compound  theory  remark  work of separation [J/m2]
C2/m CuAl(11-2) on R3m InGaZnO4(11-20)  ML-r2SCAN+rVV10  this method failed a lab check  2.0
hexagonal Hf(0001)/rhombohedral Sr3P2O8(0001) stack  ML-r2SCAN+rVV10  this method failed a lab check  0.8
orthorhombic SrN6(011)/tetragonal CuGaSe2(110) stack  ML-r2SCAN+rVV10  this method failed a lab check  0.5
cubic DyH2(111)/rock-salt TbN(100) stack  ML-r2SCAN+rVV10  this method failed a lab check  1.0
orthorhombic CrB(010)/triclinic HfZrO4(101) [baddeleyite (-101)] stack  ML-r2SCAN+rVV10  this method failed a lab check  2.2
P63/mmc Mg(0001) on P-3m1 CaCd2Sb2(0001)  ML-r2SCAN+rVV10  this method failed a lab check  0.8
rutile IrO2(100)/cubic BaO(100) stack  ML-r2SCAN+rVV10  this method failed a lab check  0.9
orthorhombic Zr3AlN(001)/cubic FeSi(100) stack  ML-r2SCAN+rVV10  this method failed a lab check  3.9
Fd-3m Si(110) on Fm-3m SrF2(110)  ML-r2SCAN+rVV10  this method failed a lab check  0.8
bcc Na(100)/orthorhombic LaScO3(001) stack, coincidence cell 2  ML-r2SCAN+rVV10  this method failed a lab check  0.6
cubic BaF2(111)/TiSi2(001) (Fddd) stack  ML-r2SCAN+rVV10  this method failed a lab check  0.9
cubic BaF2(111)/L-Mg2NF(101) stack  ML-r2SCAN+rVV10  this method failed a lab check  0.7